Learned estimates of DFT results for materials that may not exist (not first-principles results):

Calculations on TaYMnRu (P4mm) with ML-r²SCAN yield an ε2^inter(1.25 eV) of 26.4. Calculations on Zr2Ti5Ni2Rh (P4/mbm) with ML-r²SCAN yield an ε2^inter(1.25 eV) of 38.1. With ML-r²SCAN, we obtain for Nb5Ni4Mo (P4/mmm) an ε2^inter(1.25 eV) of 38.4. Calculations on ScTi3Be12Nb (I4) with ML-r²SCAN yield an ε2^inter(1.25 eV) of 30.1. With ML-r²SCAN, we obtain for AuPtGe2 (P21/m) an ε2^inter(1.25 eV) of 35.1. With ML-r²SCAN, we obtain for Ba6Sc7Zn21Au2 (P6/mmm) an ε2^inter(1.25 eV) of 29.8. With ML-r²SCAN, we obtain for Sr3CaMg4Fe6Co2Ge8 (P-3m1) an ε2^inter(1.25 eV) of 20.6. Calculations on Al7Co2Rh9Au3 (P-3m1) with ML-r²SCAN yield an ε2^inter(1.25 eV) of 32.5. With ML-r²SCAN, we obtain for Sc5Ni6Zn (Immm) an ε2^inter(1.25 eV) of 12.0. Calculations on Sc8CuGa3 (P63mc) with ML-r²SCAN yield an ε2^inter(1.25 eV) of 31.3. With ML-r²SCAN, we obtain for Y4NiAg (F-43m) an ε2^inter(1.25 eV) of 27.3. Calculations on Li5Ga3 (Cmmm) with ML-r²SCAN yield an ε2^inter(1.25 eV) of 10.9. With ML-r²SCAN, we obtain for ThBCd (P4122) an ε2^inter(1.25 eV) of 37.0. With ML-r²SCAN, we obtain for Y3Zn (Pm-3n) an ε2^inter(1.25 eV) of 32.2. Calculations on Ta5Nb6Sb (Immm) with ML-r²SCAN yield an ε2^inter(1.25 eV) of 38.3. Calculations on ZrGa4Ni2Ag6Ir2 (P4/nmm) with ML-r²SCAN yield an ε2^inter(1.25 eV) of 32.7.